Predictions of a model fitted to DFT for known or invented materials (not calculations):

- triclinic C<sub>10</sub>H<sub>8</sub>Cl<sub>2</sub>Se<sub>2</sub>OSV (P-1): ML-r2SCAN+rVV10 magnetic moment 0.003 μB per atom
- monoclinic MgCd<sub>2</sub>Te<sub>3</sub> (magnesium cadmium telluride) (Cc): ML-r2SCAN magnetic moment 0.000 μB per atom
- monoclinic LiCu<sub>6</sub>PS<sub>3</sub>O<sub>3</sub> (Cm): ML-HSE06 magnetic moment 0.000 μB per atom
- orthorhombic K<sub>6</sub>GaCo<sub>2</sub>N<sub>3</sub>O<sub>3</sub> (P222): ML-r2SCAN+rVV10 magnetic moment 0.000 μB per atom